According to ML-r²SCAN, (Ag,Nb)Ox-inserted amorphous SiO2/HfO2 (inserted cations: 75% Ag, 25% Nb) (remark: a learned potential made the glass; this method failed a lab check; the HfO2 is largely crystalline) has a threshold shift of -0.860 V.

According to ML-r2SCAN+rVV10, a-Zn–In–Sn–O (31.2 at.% Zn, 12.8 at.% In, 1.8 at.% Sn and 54.1 at.% O) (remark: a learned potential made the glass) has a formation energy of -1.62 eV/atom.

According to ML-r²SCAN, Rb2TiO3 (Cmcm) (remark: without LO-TO splitting) has a highest zone-center phonon of 802 cm-1.

At the ML-r²SCAN level, Au6ZnIn (P4/mmm) shows a formation energy of -0.12 eV/atom.

At the ML-r2SCAN+rVV10 level, a-PSeS (atomic ratio P:Se:S = 7:81:12) (remark: a learned potential made the glass) shows a formation energy of 0.08 eV/atom.

According to ML-r2SCAN+rVV10 with HSE06 band edges, Al3Sc(111) on top of ZrO2(101) (tetragonal zirconia type) has an electron barrier of 1.29 eV.

At the ML-HSE level, the (0001) surface of BaPuSbO6 (P312) (from the bulk band edges) shows an ionization potential of 4.66 eV.

According to ML-GW (G0W0@r2SCAN), BaCa2O3 (Pmmn) has a predicted band gap of 4.76 eV.